Predictions of a model fitted to DFT for real and hypothetical materials:

When the (100) surface of Tl2HgSnTe4 (I-42m) is calculated with ML-r²SCAN+rVV10, the ionization energy is 5.35 eV.
When Ni5ZrO10Gd2(1 2 0) surface (Pmc21, #26) is calculated with ML-r²SCAN+U, the ionization energy is 4.77 eV.
We ran ML-r²SCAN+rVV10 on Cs2P2Se6(0 0 1) surface (C2/m, #12) and found that its ionization energy is 4.98 eV.
We ran ML-r²SCAN on the (1 1 1) facet of NH3 (azane) (Fm-3m, #225) and found that its ionization energy is 5.79 eV.
When Al6ZnSiP8(0 1 0) surface (Imm2, #44) is calculated with ML-r²SCAN, the ionization energy is 5.83 eV.
We ran ML-r²SCAN on the (110) surface of MnGe2O6 (P42/mnm) and found that its ionization energy is 7.67 eV.
When the (0 0 1) facet of SrIF (strontium fluoride iodide) (P4/nmm, #129) is calculated with ML-r²SCAN+rVV10, the ionization energy is 7.10 eV.
When the (10-10) surface of YN (P63mc) is calculated with ML-r²SCAN+rVV10, the ionization energy is 3.15 eV.
We ran ML-r²SCAN on the (001) surface of MgTa2O4 (Pbcm) and found that its ionization energy is 3.16 eV.
When In2MnCl2F2(0 0 1) surface (C2/m, #12) is calculated with ML-r²SCAN+U, the ionization energy is 5.42 eV.
When NbSr2N3(0 1 0) surface (C2/c, #15) is calculated with ML-r²SCAN, the ionization energy is 2.47 eV.
We ran ML-r²SCAN+rVV10 on the (010) surface of Ba3AcSb3 (Cc) and found that its ionization energy is 3.49 eV.